# Machine-learning estimates for known or invented materials

[ML-r2SCAN+rVV10] SnTe glass (atomic ratio Sn:Te = 16:84) (remark: a learned potential made the glass): per-atom formation energy = 0.04 eV per atom